Estimates from a network trained on simulations for materials that may not exist (not simulated directly):

BaSr2Hf2O7 in I4/mmm, (103) surface by ML-DFT (r2SCAN) → VBM depth below vacuum 4.52 eV
a-Al₁₃Ge₂₈Te₃₁Se₂₈ (at.%) by ML-r2SCAN+rVV10 (remark: a learned potential made the glass) → mass density ρm 4.81 g/cm³
monoclinic HgH₃OI₃ in Pm by ML-r2SCAN+rVV10 → mh* 1.10 m_0
a-In₁₁Se₆₁S₂₈ (at.%) by ML-r2SCAN+rVV10 (remark: a learned potential made the glass) → mass density ρm 3.99 g/cm³
GaSb/Al₀.₈₇₅Ga₀.₁₂₅As₀.₃₁₂₅Sb₀.₆₈₇₅ heterojunction, coherently strained to (001)-oriented AlAs₀.₃₇₅Sb₀.₆₂₅ by ML-HSE06 + SOC (remark: this method failed a lab check) → CBO (Al₀.₈₇₅Ga₀.₁₂₅As₀.₃₁₂₅Sb₀.₆₈₇₅ relative to GaSb) 0.12 eV
triclinic Ti₅RuP₁₈O₃₆ in P1 by ML-r2SCAN+U → shear elastic modulus 18.5 GPa
TiNiAgPt in P4mm by ML-DFT (r2SCAN) → bulk modulus B 171 GPa
IrGe₄(101̄0) (P3₁21) on a Gd₃NbO₇(111) (Cmcm) substrate, lattice match 4 by ML-r2SCAN+rVV10 with HSE06 band edges (remark: this method failed a lab check; 4f levels left out) → Ec − EF at the interface 0.81 eV
rhombohedral K₆Sr₉Nb₃Br₃₂ in R3̄ by ML-hybrid DFT (HSE06) → estimated electronic band gap 1.31 eV
Si₁₋ₓGeₓ (x = 0.25)/Si₁₋ₓGeₓ (x = 0.4375) heterojunction, coherently strained to (001)-oriented Si₀.₆₂₅Ge₀.₃₇₅ by ML-HSE06 + SOC (remark: this method failed a lab check) → CBO (Si₀.₅₆₂₅Ge₀.₄₃₇₅ relative to Si₀.₇₅Ge₀.₂₅) 0.16 eV
monoclinic Be₅In₄Si₂Ge₄Ir₃ in Cm, (100) slab by ML-RPBE → RPBE adsorption energy of O -0.98 eV
Ba3TeO6 in R-3 by ML-HSEsol → εs 13.8
orthorhombic Ti₄GaN₂ in Cmcm by ML-DFT (r2SCAN) → intrinsic resistivity at 300 K 34.1 uOhm cm
cubic Ti₃NbN₄ in Pm3̄m by ML-DFT (r2SCAN) → shear elastic modulus 190 GPa
monoclinic Ta(NH₃)₃F₅ in P2₁/c by ML-r2SCAN+rVV10 → electron effective mass 17.2 m_0
rhombohedral Tl₃Ta₂Se₄ in R3m, (0001) slab by ML-r2SCAN+rVV10 → vacuum work function 3.18 eV
orthorhombic ordered NaSi₃.₅Ge₀.₅Ag₇S₁₂ in Pna2₁ by ML-hybrid DFT (HSE06) → optical dielectric constant 5.31
monoclinic beryllium dinitride in P2₁/c, at 300 K by ML-DFT (r2SCAN) → phonon thermal conductivity of the isotopically pure crystal 85 W/m-K
triclinic VAg₆Sb₃Os₂O₁₂ in P1, (100) slab by ML-DFT (r2SCAN) → E_surf 0.48 J m⁻²
Pt(111)/bixbyite-structured Y₂O₃(110) interface by ML-r2SCAN+rVV10 with HSE06 band edges → Ec − EF at the interface 3.10 eV
rhombohedral Ca₂Sn(CN₂)N₂ in R3̄c by ML-DFT (r2SCAN) → optical dielectric constant 4.88
monoclinic SrAlSi₂SeNF₈ in Cc by an ML model of an optimally tuned hybrid with spin-orbit coupling → estimated electronic band gap 6.83 eV
tetragonal TaRh₆Sb in P4/mmm by ML-DFT (r2SCAN) → plasma frequency 4.23 eV
Zr4Mo7TeO32 in P1, (011) surface by ML-DFT (r2SCAN) → VBM depth below vacuum 8.19 eV
cubic BaSrNiMoO₆ in F4̄3m, (110) slab by ML-DFT (r2SCAN) → E_surf 1.06 J m⁻²
CuAu(101)/TaN(101̄0) (tungsten carbide type) interface by ML-r2SCAN+rVV10 (remark: this method failed a lab check) → interface separation energy 1.67 J m⁻²
ReSnAs7S5 in P4/mmm by ML-hybrid DFT (HSE06) → estimated electronic band gap 0.04 eV
orthorhombic Hf₄CN in Cmmm by ML-DFT (PBEsol) → formation enthalpy -1.00 eV/atom
Sc2Rh3Si in P63/mmc by ML-DFT (r2SCAN) → formation enthalpy -1.03 eV/atom
Pd3Pt2Al in Cmmm by ML-DFT (r2SCAN) → formation enthalpy -0.48 eV/atom
monoclinic Y₄Ga₂Sn₅ in P2/m by ML-DFT (r2SCAN) → plasma frequency 3.61 eV
Ag₃PO₄(110) (P4̄3n) on top of ZnAl₂Te₄(001) (I4̄), lattice match 3 by ML-r2SCAN+rVV10 (remark: this method failed a lab check) → work of separation per unit area 1.42 J m⁻²